crystal  space group  case  method  ionization potential (IP) [eV]
YLiO₂  Pnma  (001) surface plane, from the bulk band edges  ML-HSE06  7.06
MgZn₂O₃  Pmn2₁  (230) surface plane, from the bulk band edges  ML-r2SCAN  6.08
ordered Mg₀.₈Hg₀.₂Te  P3m1  (112̄0) surface plane, from the bulk band edges  ML-HSE06  5.70
VBeCsO₄  Pnma  (101) surface plane, from the bulk band edges  ML-HSE06  7.25
Ag2RuCr2S6  C2/m  (100) surface, from the bulk band edges  ML-HSE06  6.07
Li2Zn3O4  P-4m2  (001) surface, from the bulk band edges  ML-r2SCAN  4.72
Cd₂OS  I4̄2d  (101) surface plane, from the bulk band edges  ML-r2SCAN  6.05
germanium(II) selenide (GeSe)  Pnma  (112) surface plane, from the bulk band edges  ML-r2SCAN+rVV10  5.16